Estimated by a model fitted to DFT

formula & theory & remark & work of separation [J/m²] \\
\hline
Fm-3m DyH2(111) on P21/c PrCuS2(001) & ML-r2SCAN+rVV10 & this method failed a lab check: work of separation & 1.3 \\
Fm-3m Cu(100) on R-3m Bi4Se3(0001) & ML-r2SCAN+rVV10 & - & 1.17 \\
BaSe(100)/PdS(001) & ML-r2SCAN+rVV10 & - & 0.94 \\
Li$_{2}$Se(111)/Sn$_{2}$S$_{3}$(101) & ML-r2SCAN+rVV10 & - & 0.21 \\
TiAl(101)/ErAs(100) & ML-r2SCAN+rVV10 & - & 1.9 \\
MoP(10$\bar{1}$1)/Y$_{2}$C(0001) & ML-r2SCAN+rVV10 & - & 3.15 \\
AlTi$_{4}$N$_{3}$(0001)/NbGa$_{3}$(112) & ML-r2SCAN+rVV10 & - & 4.05 \\
P63mc Ru7B3(0001) on P63/mmc Li3As(0001) & ML-r2SCAN+rVV10 & this method failed a lab check: work of separation & 2.41 \\